Crystal, Space group, Theory, Result
Li2Mo2O7, Cmce, ML-r²SCAN, average phonon frequency ⟨ω⟩ 396 cm^-1
YSc4Se4, C2/m, ML-r²SCAN, absorption cross section per unit volume of a small sphere in water from 400 to 700 nm 36.4 μm²/μm³